formula  space group  system  method  remark  deepest defect level measured from the nearest band edge [eV]
rhombohedral Cd4ZnTe5  R3m, rhombohedral  substitutional sodium impurity at the zinc site  ML-r2SCAN+rVV10, against HSE06's band edges  -  0.198
Mo2SiS6  Cmm2  Ge on Mo's site  ML-r2SCAN+rVV10, against HSE06's band edges  -  0.57
trigonal GeSb2Br2  P-3m1, trigonal  aluminum interstitial  ML-r2SCAN+rVV10, against HSE06's band edges  -  0.312
cubic Y3ScO6  Ia-3, cubic  substitutional nitrogen impurity at the oxygen site  ML-r2SCAN, against HSE06's band edges  -  2.36
tetragonal Cu2InAlSe4  I-4, tetragonal  magnesium interstitial  ML-r2SCAN, against HSE06's band edges  -  0.310
rhombohedral CsYS2  R-3m, rhombohedral  substitutional phosphorus impurity at the sulfur site  ML-r2SCAN+rVV10, against HSE06's band edges  -  1.41
ferroelectric orthorhombic zirconia  -  copper interstitial  ML-r2SCAN, against HSE06's band edges  -  2.22
eulytine (bismuth orthosilicate)  -  vanadium interstitial  ML-r2SCAN, against HSE06's band edges  -  2.50
orthorhombic Ag2SnSeS2  Cmc2_1, orthorhombic  substitutional tellurium impurity at the silver site  ML-r2SCAN, against HSE06's band edges  -  0.337
S22F14  C2/m  B on S's site  ML-r2SCAN+rVV10, against HSE06's band edges  -  0.81
cubic In3GaP4  P-43m, cubic  substitutional iron impurity at the indium site  ML-r2SCAN, against HSE06's band edges  -  0.51
orthorhombic LiAl3SnSb2  Imm2, orthorhombic  aluminum vacancy  ML-r2SCAN+rVV10, against HSE06's band edges  -  0.365
Mg3HgS4  P-43m  interstitial Ni  ML-r2SCAN, against HSE06's band edges  -  1.07
cubic Er2MgS4  Fd-3m, cubic  hydrogen interstitial  ML-r2SCAN+rVV10, against HSE06's band edges  4f levels left out  0.82
rhombohedral CaMgTi2O6  R3, rhombohedral  chlorine interstitial  ML-r2SCAN, against HSE06's band edges  -  2.53